Every entry in this file is a machine-learned estimate of what the listed functional would return, not a calculated or measured result. Some random noise has been added.

Estimated binding energy Eb for neutral pair from neutral constituents (positive if bound) for a pair made of interstitial gold and interstitial vanadium in GaP (estimated HSE06): 1.3 eV.
Going by estimated r²SCAN, the interfacial dopant segregation energy for the TaRh₃/Si(110) heterointerface hosting the Bi_Si substitutional defect (remark: an idealized interface) should be -0.8 eV.
For F on Si's site next to interstitial Au in diamond cubic Si (Fd-3m), the binding energy (positive if they attract) (between neutral defects) expected from estimated HSE06 is about 3.4 eV.
The estimated HSE06 value of the binding energy (positive = bound) for neutral pair from neutral constituents for a pair made of a molybdenum atom occupying an aluminum lattice site and platinum at an interstitial site in θ-Al2O3 is 1.61 eV.
Estimated HSE06 predicts the binding energy (neutral defects, energy released on pairing) for the Pdᵢ–As_O complex in sinoite (Si₂N₂O) to be about 4.2 eV.
Estimated HSE06 | H on C's site next to interstitial Mn in C (Fd-3m) | binding energy (energy cost of separating the pair) for neutral pair from neutral constituents | about 10.5 eV
The binding energy (positive if they attract) (between neutral defects) obtained with estimated HSE06 for the Zn–Ag complex (Zn_i–Ag_i) in Si-I is 1.0 eV.
